Surrogate-model predictions

Compound	Space group	System	Theory	Remark	Result
corundum (aluminum oxide)	-	substitutional Sn impurity at the Al site adjacent to a substitutional W impurity at the Al site	ML-estimated HSE06	-	pair binding energy (positive = bound) for Sn(Al)⁰ + W(Al)⁰ → (Sn(Al)–W(Al))⁰ 0.86 eV
monoclinic zirconium dioxide	P2₁/c	substitutional Ta impurity at the Zr site adjacent to a substitutional Ti impurity at the Zr site	ML-estimated HSE06	-	pair binding energy (positive = bound) for Ta(Zr)⁰ + Ti(Zr)⁻ → (Ta(Zr)–Ti(Zr))⁻ 0.09 eV
HfSiO₄ (hafnium orthosilicate)	I4₁/amd	substitutional B impurity at the Hf site adjacent to a substitutional Ni impurity at the Hf site	estimated HSE06	-	pair binding energy (positive = bound) for B(Hf)²⁻ + Ni(Hf)³⁻ → (B(Hf)–Ni(Hf))⁵⁻ -0.86 eV
w-aluminum nitride	-	substitutional As impurity at the N site adjacent to a substitutional Ga impurity at the Al site	ML-HSE06	shallow levels aren't counted	(0/+) defect level above the top of the valence band 1.3 eV
anatase titania	-	substitutional N impurity at the O site adjacent to a substitutional Si impurity at the Ti site	estimated HSE06	-	pair binding energy (positive = bound) for Fermi level at the host's own trapped hole's level 0.97 eV
4H-silicon carbide	-	diffusion of C-site S via C vacancies, 1- charge state	estimated r2SCAN	-	migration barrier 3.56 eV
α-quartz GeO2	P3121	Al on Ge's site next to Ta on Ge's site	ML-predicted HSE06	-	pair binding energy (positive = bound) for Al(Ge)⁰ + Ta(Ge)⁺ → (Al(Ge)–Ta(Ge))⁺ 0.26 eV
h-boron nitride	P6₃/mmc	substitutional Be impurity at the B site adjacent to a substitutional Sc impurity at the B site	ML-estimated HSE06	shallow levels aren't counted	(0/+) defect level above the top of the valence band 0.39 eV
zinc-blende ZnSe	-	Siᵢ diffusion, 4+ charge state	ML-predicted r2SCAN	-	migration barrier 1.86 eV
monoclinic hafnia	-	Cu interstitial adjacent to the Mn interstitial	ML-HSE06	-	pair binding energy (positive = bound) for Cuᵢ⁺ + Mnᵢ²⁺ → (Cuᵢ–Mnᵢ)³⁺ -0.03 eV
zinc-blende InP	F-43m	B on In's site next to Ti on In's site	estimated HSE06	shallow levels aren't counted	(0/+) defect level above the top of the valence band 1.01 eV
zinc-blende ZnS	-	substitutional Ga impurity at the S site adjacent to a substitutional Ga impurity at the Zn site	ML-predicted HSE06	shallow levels aren't counted	(0/+) defect level above the top of the valence band 1 eV
zinc-blende gallium(III) arsenide	-	substitutional O impurity at the As site adjacent to the Li interstitial	ML-HSE06	-	pair binding energy (positive = bound) for O(As)⁺ + Liᵢ⁺ → (O(As)–Liᵢ)²⁺ -0.14 eV
cubic scandia	-	substitutional Ti impurity at the Sc site adjacent to a substitutional W impurity at the Sc site	ML-estimated HSE06	shallow levels aren't counted	(0/+) defect level below the bottom of the conduction band 1.19 eV
ordered Hf₀.₅Zr₀.₅O₂	Pc	substitutional Mg impurity at the Hf site adjacent to a substitutional Zn impurity at the Hf site, compositionally ordered alloy	estimated HSE06	-	pair binding energy (positive = bound) for Mg(Hf)⁻ + Zn(Hf)⁻ → (Mg(Hf)–Zn(Hf))²⁻ 0.94 eV
ceria (CeO2)	Fm-3m	Sc on Ce's site next to a vacancy of Ce	ML-predicted HSE06	shallow levels aren't counted	(5-/3-) defect level above the top of the valence band 1.85 eV
c-silicon	-	As on a lattice site adjacent to F on a lattice site	surrogate HSE06	-	pair binding energy (positive = bound) for p-type limit, E_F = E_v 0.2 eV
wurtzite beryllia	-	Feᵢ diffusion, 2+ charge state	ML-r2SCAN	-	migration barrier 1.35 eV
diamond-cubic germanium	-	Se on a lattice site adjacent to the H interstitial	ML-predicted HSE06	-	pair binding energy (positive = bound) for neutral defects 1.91 eV
zinc-blende Si₀.₅Ge₀.₅	-	substitutional Se impurity at the Si site adjacent to the H interstitial, compositionally ordered alloy	estimated HSE06	-	pair binding energy (positive = bound) for Se(Si)⁺ + Hᵢ⁻ → (Se(Si)–Hᵢ)⁰ 0.7 eV
fcc iridium	-	diffusion of Ir-site Pt via Ir vacancies	estimated r2SCAN	-	migration barrier 2.55 eV
zinc-blende cadmium telluride	-	substitutional Be impurity at the Cd site adjacent to the Co interstitial	ML-HSE06	-	pair binding energy (positive = bound) for Be(Cd)⁰ + Coᵢ⁺ → (Be(Cd)–Coᵢ)⁺ 0.11 eV
β-gallium(III) oxide	-	F interstitial adjacent to the H interstitial	estimated HSE06	-	pair binding energy (positive = bound) for n-type limit, E_F = E_c 0.97 eV
CaF2	Fm-3m	Si on Ca's site next to Y on Ca's site	ML-estimated HSE06	-	pair binding energy (positive = bound) for Si(Ca)⁰ + Y(Ca)⁺ → (Si(Ca)–Y(Ca))⁺ 0.35 eV